Values estimated by a neural network for materials that may not exist (not simulated directly).

At the ML-r2SCAN+rVV10 level, amorphous Sn oxynitride with 13% N (remark: a learned potential made the glass) shows a formation energy of -1.59 eV/atom.

According to ML-r2SCAN+rVV10, Al29.6Sr10.4Sn1.7O58.2 glass (remark: a learned potential made the glass) has a formation energy of -3.17 eV/atom.